Machine-learning estimates, not calculations

With ML-r2SCAN+rVV10, we obtain for the gallium(001)/ceria(111) interface (remark: this method failed a lab check: work of separation) a work of separation of 1.1 J/m².

With ML-r2SCAN+rVV10, we obtain for P3121 IrGe4(10-10) on Pnma FeB(110) a work of separation of 2.4 J/m².

Calculations on the BaNbO3(110)/tungsten diselenide (0001) interface with ML-r2SCAN+rVV10 (remark: this method failed a lab check: work of separation) yield a work of separation of 0.46 J/m².

With ML-r2SCAN+rVV10, we obtain for Pm-3m ThRh3(111) on P63/mmc Tl(10-10) a work of separation of 2.2 J/m².

With ML-r2SCAN+rVV10, we obtain for the cubic niobium nitride (100)/niobium gallium carbide (0001) interface a work of separation of 3.32 J/m².

Calculations on P213 CoSi(111) on R-3m Th3N4(0001) with ML-r2SCAN+rVV10 (remark: this method failed a lab check: work of separation) yield a work of separation of 2.37 J/m².

With ML-r2SCAN+rVV10, we obtain for C2/m Hf2Te(001) on Fm-3m YH2(111) a work of separation of 1.17 J/m².

Calculations on the tin(100)/vanadium nitride (100) interface with ML-r2SCAN+rVV10 yield a work of separation of 0.98 J/m².

Calculations on the Zr3O(10-11)/BaMoO3(100) interface with ML-r2SCAN+rVV10 yield a work of separation of 3.06 J/m².

Calculations on the vanadium(110)/pentatitanium trisilicide (0001) interface with ML-r2SCAN+rVV10 yield a work of separation of 4.48 J/m².

With ML-r2SCAN+rVV10, we obtain for the tantalum hemicarbide (01-11)/LaPd3(110) interface a work of separation of 3.2 J/m².

With ML-r2SCAN+rVV10, we obtain for the scandium diboride (10-11)/tantalum hemicarbide (0001) interface a work of separation of 4.29 J/m².

With ML-r2SCAN+rVV10, we obtain for the AuSn(10-11)/indium bismuthide (001) interface a work of separation of 0.84 J/m².

Calculations on the silicon ditelluride (0001)/Zr5Al3C(10-10) interface with ML-r2SCAN+rVV10 yield a work of separation of 2.25 J/m².

With ML-r2SCAN+rVV10, we obtain for the tantalum arsenide (101)/RbLuS2(0001) interface (remark: this method failed a lab check: work of separation) a work of separation of 0.48 J/m².

With ML-r2SCAN+rVV10, we obtain for the NbPd3(001)/LaCuO2(01-12) interface (remark: this method failed a lab check: work of separation) a work of separation of 2.44 J/m².